{"compound": "LaRh3 deposited on 3C-SiC(001)", "method": "ML-r2SCAN", "interface energy [J/m2]": 0.9}
{"compound": "NiAs2 deposited on Si(111), with Ti segregated at the interface", "method": "ML-r2SCAN", "interface energy [J/m2]": 0.4}
{"compound": "V4As3 deposited on Ge(111)", "method": "ML-r2SCAN", "interface energy [J/m2]": 1.1}
{"compound": "Mg2Cu deposited on GaAs(001)", "method": "ML-r2SCAN", "interface energy [J/m2]": 0.3}
{"compound": "Er5Si3 deposited on Si(001), with S segregated at the interface", "method": "ML-r2SCAN", "interface energy [J/m2]": 0.0}
{"compound": "Sc3RuC4 on 6H-SiC(0001)", "method": "ML-r2SCAN", "interface energy [J/m2]": 1.5}
{"compound": "MoSi2 deposited on AlGaSb2(110)", "method": "ML-r2SCAN", "interface energy [J/m2]": 1.7}
{"compound": "TiB2 on AlP(110)", "method": "ML-r2SCAN", "interface energy [J/m2]": 2.1}
{"compound": "Pt2Sn3 on Si(001)", "method": "ML-r2SCAN", "interface energy [J/m2]": 0.5}
{"compound": "WN deposited on Ge(111)", "method": "ML-r2SCAN", "interface energy [J/m2]": -0.9}
{"compound": "V2B3 deposited on Si(111), with S segregated at the interface", "method": "ML-r2SCAN", "interface energy [J/m2]": 1.5}
{"compound": "PdGe deposited on β-Ga2O3(-201)", "method": "ML-r2SCAN", "interface energy [J/m2]": 1.4}
{"compound": "YGa6 on Si(110)", "method": "ML-r2SCAN", "interface energy [J/m2]": 0.5}
{"compound": "TiH2 on β-Ga2O3(-201)", "method": "ML-r2SCAN", "interface energy [J/m2]": -2.1}
{"compound": "ScIn3 deposited on ZnTe(001)", "method": "ML-r2SCAN", "interface energy [J/m2]": 0.1}
{"compound": "Ir2P deposited on CdS(10-10)", "method": "ML-r2SCAN", "interface energy [J/m2]": 1.0}